According to an ML model of the study of adsorption in HSE06 (starting from r²SCAN's structures), the In1 O4 Pa1(20-1) surface (P2_1/c) has an adsorption energy of CO by HSE06 of -0.31 eV.